Surrogate-model predictions

crystal	space group	system	method	result
zinc-blende GaP	F-43m	single N interstitial directly beside the Cd_Ga substitutional defect	surrogate HSE06	binding energy at E_F = the valence band's top 0.7 eV
ZB GaAs	-	Y on Ga's site next to interstitial F	ML-estimated HSE06	stabilization energy of the pair in Y_Ga(0) + F_i(+1) → Y_Ga–F_i(+1) 0.38 eV
bulk 2H-WSe2	-	Al_W-Ge_W complex	ML-predicted HSE06	binding energy (positive if they attract) (Al_W(-2) + Ge_W(-1) → Al_W–Ge_W(-3)) -0.41 eV
α-SnO	-	substitutional Ta on the Sn sublattice paired with a Na_i interstitial	ML-predicted HSE06	pair binding energy for a Fermi level at the valence band's top -0.18 eV
bulk 2H-MoS2	-	Hf_Mo-Se_S complex	ML-predicted HSE06	binding energy of the -1 complex 0.04 eV
ZrSiO4	I41/amd	Ga_Zr-K_i complex	ML-estimated HSE06	binding energy for all-neutral constituents 6.45 eV
α-quartz SiO2	-	P_Si-Li_i pair	estimated HSE06	fixed-charge binding energy (q = +2) -1.33 eV
c-Si	-	interstitial Cl atom adjacent to one F atom in an interstitial position	estimated HSE06	fixed-charge binding energy for Cl_i(+1) + F_i(-1) → Cl_i–F_i(0) 1.34 eV